A fitted model's guesses (not first-principles results)

| Formula | Symmetry | Method | Result |
|---|---|---|---|
| Sc2Rh2ZnAl | Ibam | ML-DFT-r2SCAN | bandwidth of hyperbolic dispersion 0.000 eV |
| MnPt$_2$Au intermetallic | P4/mmm, no. 123 | ML-DFT-r2SCAN | ε$_2$^inter(2 eV) 28.7 |
| CaYKCl$_6$ (calcium yttrium potassium chloride) | P-31c, no. 163 | ML-r2SCAN+rVV10 shifted to the HSE06 gap | n(0) 1.63 |
| PaAgO3 | P21/c | ML-DFT-r2SCAN | c$_V$(298 K) 0.275 J/g·K |
| Ag$_2$CdSnSe$_2$S$_2$ | C2, no. 5 | ML-DFT-r2SCAN | elastic stiffness C33 68 GPa |
| Zn$_2$Ag$_3$ intermetallic | I4/mmm, no. 139 | ML-DFT-r2SCAN | plasmonic quality factor −ε$_1$/ε$_2$ at 633 nm 3.37 |
| Sr$_2$Pd$_4$ZnBi$_3$ intermetallic | P-4m2, no. 115 | ML-DFT-r2SCAN | root mean square (RMS) electron velocity on the Fermi surface 5.83 ×10⁵ m/s |
| Sc$_3$TlRu$_2$ intermetallic | C2/c, no. 15 | ML-DFT-r2SCAN | lowest bulk plasmon energy 12.5 eV |